Machine-learning estimates, not calculations

{"compound": "cubic diamond (C)", "system": "Mn_i-Te_C associate", "method": "ML-estimated HSE06 hybrid DFT", "binding energy E_b (positive means attraction) for E_F at the VBM [eV]": -2.7}
{"compound": "diamond cubic Si", "space_group": "Fd-3m", "system": "interstitial Co next to interstitial N", "method": "ML-predicted HSE06 hybrid DFT", "binding energy E_b (positive means attraction) for E_F at midgap [eV]": 1.27}